These calculated values have been blurred a little, so none is exact

compound & symmetry & system & theory & remark & result \\
\hline
alpha-quartz SiO$_{2}$ & P3$_{2}$21 & complex of H at an interstitial site and H at an interstitial site & approximate DFT-HSE06 & H_i–H_i(+2) is lower with its parts further apart & transition level above valence band (+2/0) 2.63 eV \\
4H-SiC & - & complex of a Mg dopant on a Si site and a Mg dopant on a Si site & approximate DFT-HSE06 & Mg_Si–Mg_Si(-4) may not be converged; Mg_Si–Mg_Si can rearrange into a lower defect & transition level above valence band (-3/-4) 2.65 eV \\
monoclinic ZrO$_{2}$ & - & complex of a Si dopant on a Zr site and a Nb dopant on a Zr site & approximate DFT-HSE06 & some electrons of Nb_Zr–Si_Zr(-2) may be the host's own & transition level above valence band (-1/-2) 4.58 eV \\
wurtzite GaN & P63mc & Cd on Ga's site next to P on N's site & approximate DFT-HSE06 & Cd_Ga–P_N can rearrange into a lower defect & transition level above valence band (0/-1) 1.23 eV \\